{"compound": "amorphous Si58La35Al7 oxynitride with 37% N", "method": "ML-r2SCAN+rVV10", "remark": "a learned potential made the glass", "material density [g/cc]": 4.35}
{"compound": "orthorhombic Bi₂Cl₃F₃", "space_group": "Fmmm", "method": "ML-hybrid DFT (HSE06)", "estimated VBM–CBM gap [eV]": 4.15}
{"compound": "P63/mmc Dy(10-10) on P4/nmm BiOCl(001)", "method": "ML-r2SCAN+rVV10", "remark": "this method failed a lab check", "work of separation per unit area [J/m2]": 1.60}
{"compound": "crystalline Sc3Lu on amorphous ZrO2 with 4.5 O/nm² between them", "method": "ML-DFT (r2SCAN)", "remark": "a learned potential made the glass; this method failed a lab check", "effective metal work function [eV]": 3.42}
{"compound": "orthorhombic Hf₄ZnIn₂ intermetallic", "space_group": "Cmmm", "method": "ML-DFT (r2SCAN)", "plasma energy [eV]": 3.65}
{"compound": "Fm-3m Na2Se(111) on F-43m AlAs(110), fit 2", "method": "ML-r2SCAN+rVV10 with HSE06 band edges", "barrier height for holes going from the film to the substrate [eV]": 0.23}
{"compound": "melt-quenched amorphous GeSiTeSe (atomic ratio Ge:Si:Te:Se = 12:15:31:42)", "method": "ML-r2SCAN+rVV10", "remark": "a learned potential made the glass", "modulus of elasticity [GPa]": 15.0}
{"compound": "amorphous Fe31H31N38 at 1.638 g/cm³", "method": "ML-r2SCAN+rVV10", "remark": "a learned potential made the glass", "modulus of elasticity [GPa]": 66}
{"compound": "Rh3Ga2In", "space_group": "P4/mmm", "method": "ML-DFT (r2SCAN)", "plasma energy [eV]": 4.78}
{"compound": "monoclinic CaAl₄As₂Se₇S", "space_group": "C2", "method": "ML-DD-RSH-CAM", "estimated VBM–CBM gap [eV]": 2.87}
{"compound": "tetragonal calcium gold fluoride (CaAu₂F₈)", "space_group": "I422", "system": "temperature: 300 K", "method": "ML-DFT (r2SCAN)", "κ_L (isotopically pure) [W m-1 K-1]": 1.85}
{"compound": "tetragonal barium bismuth phosphide (Ba₃BiP)", "space_group": "P4/mbm", "method": "ML-r2SCAN+rVV10", "shear elastic modulus [GPa]": 15.2}
{"compound": "amorphous 53Ta2O5-47Nb2O5 (mol%)", "method": "ML-r2SCAN+rVV10", "remark": "a learned potential made the glass", "formation energy per atom [eV per atom]": -2.93}
{"compound": "Na₂PtO₂ (001) (Immm) on a GaAs (111)B (F4̄3m) substrate, lattice match 2", "method": "ML-r2SCAN+rVV10", "remark": "this method failed a lab check", "work of separation per unit area [J/m2]": 0.98}
{"compound": "R-3c Zr3O(10-11) on Cmcm La3TaO7(001)", "method": "ML-r2SCAN+rVV10 with HSE06 band edges", "remark": "this method failed a lab check", "n-type barrier height [eV]": 0.92}
{"compound": "Cs2CrF6", "space_group": "Fm-3m", "method": "ML-hybrid DFT (HSE06)", "estimated VBM–CBM gap [eV]": 3.21}
{"compound": "Al2VO4", "space_group": "I-42d", "method": "ML-r2SCAN+U", "average linear thermal expansion coefficient at room temperature [ppm/K]": 3.6}
{"compound": "orthorhombic Ba₃Rh₂In intermetallic", "space_group": "Cmmm", "method": "ML-DFT (r2SCAN)", "plasma energy [eV]": 2.98}
{"compound": "MgBe2Cd3Se3S3", "space_group": "Imm2", "method": "ML-r2SCAN+rVV10", "electron band mass [m_0]": 0.220}
{"compound": "RuAl (110) (Pm3̄m)/BaMg₂Bi₂ (0001) (P3̄m1) Schottky contact", "method": "ML-r2SCAN+rVV10 with HSE06 band edges", "remark": "this method failed a lab check", "n-type barrier height [eV]": 0.30}
{"compound": "melt-quenched amorphous Si₁₄.₂B₁₃.₈K₉.₇Ge₂.₈O₅₉.₅", "method": "ML-r2SCAN with HSE06's shift", "remark": "a learned potential made the glass; this method failed a lab check", "estimated Tauc band gap [eV]": 6.14}
{"compound": "orthorhombic RbGeON", "space_group": "Pca2₁", "method": "ML-DFT (r2SCAN)", "effective mass of a hole (m*_h) [m_0]": 4.1}
{"compound": "monoclinic potassium copper magnesium sulfide (KCuMgS₂)", "space_group": "P2/c", "method": "ML-r2SCAN+rVV10", "formation enthalpy [eV per atom]": -1.16}
{"compound": "monoclinic gallium bismuth fluoride (GaBi₄F₁₃)", "space_group": "Cm", "method": "ML-DFT (r2SCAN)", "estimated VBM–CBM gap [eV]": 4.46}
{"compound": "barytocalcite BaCa(CO₃)₂", "system": "substitutional N on the O site, in the growth limit that most favours this defect", "method": "ML-r2SCAN with HSE06 band edges", "remark": "further charges may be stable", "midgap formation energy [eV]": 2.01}
{"compound": "rhombohedral Ca₂Ni₃Rh intermetallic", "space_group": "R3̄m", "method": "ML-DFT (r2SCAN)", "estimated VBM–CBM gap [eV]": 0.00}
{"compound": "orthorhombic cesium thallium oxide (CsTlO₂)", "space_group": "Fdd2", "method": "ML-DFT (r2SCAN)", "estimated VBM–CBM gap [eV]": 1.42}
{"compound": "monolayer GaS on AuAl2(111)", "method": "ML-r2SCAN+rVV10", "W_ad (unrelaxed) [J/m2]": 0.32}
{"compound": "rhombohedral Sr₄SbO₆", "space_group": "R3̄c", "system": "Sb_Sr + Sr_Sb antisite pair, charge: 0", "method": "ML-DFT (r2SCAN)", "energy required to interchange two atoms on nearby lattice sites [eV]": 2.01}
{"compound": "tetragonal MgSiN₂", "space_group": "P4̄m2", "method": "an ML model of an optimally tuned hybrid with spin-orbit coupling", "estimated VBM–CBM gap [eV]": 4.97}
{"compound": "monoclinic Sr₇Mn₂Ge₄O₂₀ (102̄) surface", "space_group": "P2₁/m", "system": "from the bulk band edges", "method": "ML-hybrid DFT (HSE06)", "ionization potential [eV]": 5.94}
{"compound": "GdMgCo4B12", "space_group": "P4/nmm", "method": "ML-DFT (r2SCAN)", "bulk resistivity at room temperature [uOhm cm]": 39.6}